TaRu3 (space group Pm-3m), (100) facet; ML-DFT-r2SCAN; surface energy: 2.83 J/m²
IrWRu (space group Fmm2), (001) surface; ML-DFT-r2SCAN; surface energy: 2.82 J/m²
Mn6ON (space group R32), (01-12) facet; ML-DFT-r2SCAN; surface energy: 1.33 J/m²
Ti6Si3Ge2N4 (space group Pnma), (110) surface; ML-DFT-r2SCAN; surface energy: 1.45 J/m²